Estimates for ideal, clean interfaces

crystal & method & remark & work of separation [J/m²] \\
\hline
trigonal Zr5Te6(11-20) deposited on cubic Mo3Ga(100) & ML-r2SCAN+rVV10 & - & 3 \\
Fm-3m YSb(100) on Fm-3m Rh(111) & ML-r2SCAN+rVV10 & - & 2.74 \\
trigonal tantalum hemicarbide (10-10) deposited on orthorhombic copper zinc silicon sulfide (010) & ML-r2SCAN+rVV10 & this method failed a lab check: work of separation & 2.24 \\
cubic cobalt aluminide (100) deposited on orthorhombic Bi2GeO5(110) & ML-r2SCAN+rVV10 & this method failed a lab check: work of separation & 2.84 \\
Pa-3 CuS2(110) on I-42d CuGaS2(101) & ML-r2SCAN+rVV10 & this method failed a lab check: work of separation & 0.9 \\
tetragonal tungsten disilicide (001) deposited on tetragonal Ta2Ni(101) & ML-r2SCAN+rVV10 & - & 5.15 \\
hafnium(0001)–lanthanum hexaboride (111) interface & ML-r2SCAN+rVV10 & this method has passed no lab check, and failed one on pairs that react & 3.06 \\
cubic cobalt monosilicide (100) deposited on cubic nickel(100) & ML-r2SCAN+rVV10 & - & 3.99 \\
cubic copper(110) deposited on rhombohedral barium hexafluorogermanate (11-20) & ML-r2SCAN+rVV10 & this method failed a lab check: work of separation & 0.45 \\
rhombohedral Bi4Se3(0001) deposited on hexagonal Ti2AlN(0001) & ML-r2SCAN+rVV10 & - & 3.3 \\
tetragonal Nb5Te4(110) deposited on hexagonal nickel nitride (10-11) & ML-r2SCAN+rVV10 & - & 2.26 \\
cubic cesium lead chloride (100) deposited on cubic silicon(100) & ML-r2SCAN+rVV10 & - & 0.47 \\
Pm-3m PaIr3(110) on P63/mmc Hf2S(10-10) & ML-r2SCAN+rVV10 & - & 3.96 \\
cubic bismuth iridate (111) deposited on hexagonal osmium(0001) & ML-r2SCAN+rVV10 & - & 3.21 \\
Zn(0001) on S-ended Ti2SC(0001) (211 MAX structure) & ML-r2SCAN+rVV10 & this method has passed no lab check, and failed one on pairs that react & 1.02 \\
cubic copper(100) deposited on rhombohedral MgAl2Se4(0001) & ML-r2SCAN+rVV10 & this method failed a lab check: work of separation & 0.56 \\